ML-r²SCAN gives Mg₁₂Sc₈Sn₂Bi₃Ir₄ (#59) a permittivity at 633 nm (ε2) of 19.4.
ML-r²SCAN predicts that Ca8Mg9Ag6Ge4Au8 (I4/mmm) has a permittivity at 633 nm (ε2) of 14.5.
ML-r²SCAN gives Mg2Ni9Sn (P4/mmm) a permittivity at 633 nm (ε2) of 20.3.
ML-r²SCAN predicts that Sc₆SnGe₉Au₁₈ (#40) has a permittivity at 633 nm (ε2) of 24.0.
ML-r²SCAN gives WMoBaRh (#47) a permittivity at 633 nm (ε2) of 22.4.
ML-r²SCAN predicts that YZnAg4In2 (Cmce) has a permittivity at 633 nm (ε2) of 18.2.
ML-r²SCAN gives YAlInNiRh (#63) a permittivity at 633 nm (ε2) of 15.9.
ML-r²SCAN gives La₆BiP₂Se₃ (#12) a permittivity at 633 nm (ε2) of 2.7.